Surrogate-model predictions

Calculations on a complex of Lu on the Hf sublattice and one Sr atom in place of a host Hf atom at nearest-neighbour separation in polar orthorhombic HfO2 with ML-HSE06 (remark: shallow levels aren't counted) yield a ε(+1/0) measured down from the conduction band edge of 5.5 eV.
Calculations on a complex of an extra Co atom between lattice sites and the Sn-on-Al substitution at nearest-neighbour separation in wurtzite AlN (P63mc) with ML-estimated HSE06 (remark: shallow levels aren't counted) yield a E_C − ε(0/-1) of 0.67 eV.
Calculations on substitutional Hf on the In site and a single S atom replacing O on neighbouring sites in bixbyite In2O3 (Ia-3) with ML-HSE06 (remark: shallow levels aren't counted) yield a distance of the +3/+1 level below the conduction band of 1.35 eV.
Calculations on a gallium atom occupying an oxygen site paired with magnesium replacing a zirconium atom in monoclinic ZrO2 with estimated HSE06 (remark: shallow levels aren't counted) yield a transition level below conduction band (-2/-3) of 1.33 eV.
Calculations on As substituting for Si immediately neighbouring Li at an interstitial site in α-quartz SiO2 with ML-predicted HSE06 (remark: shallow levels aren't counted) yield a 0/-2 thermodynamic level below the CBM of 0.49 eV.
With ML-estimated HSE06, we obtain for the C_i-Mn_i pair in beta-Ga2O3 (C2/m) (remark: shallow levels aren't counted) a transition level below conduction band (+1/0) of 0.32 eV.
With ML-predicted HSE06, we obtain for a titanium atom occupying a molybdenum site paired with an extra, interstitial nickel atom in bulk 2H-MoS2 (remark: shallow levels aren't counted) a transition level below conduction band (0/-1) of 1.1 eV.
Calculations on the C_i-H_i pair in zinc-blende GaAs with ML-estimated HSE06 (remark: shallow levels aren't counted) yield a depth of the 0/-1 level below the CBM of 0.36 eV.
Calculations on a complex of a F_O substitution and interstitial Fe in corundum (Al2O3) with estimated HSE06 (remark: shallow levels aren't counted) yield a CBM-referenced depth of ε(-1/-3) of 0.01 eV.
With ML-predicted HSE06, we obtain for a Ge_B substitution paired with substitutional Mg on the B sublattice in h-BN (P63/mmc) (remark: shallow levels aren't counted) a ε(+1/0) measured down from the conduction band edge of 4.34 eV.
With surrogate HSE06, we obtain for a nearest-neighbor pair of N substituting for O and substitutional As on the O sublattice in wurtzite ZnO (remark: shallow levels aren't counted) a distance of the +2/+1 level below the conduction band of 1.47 eV.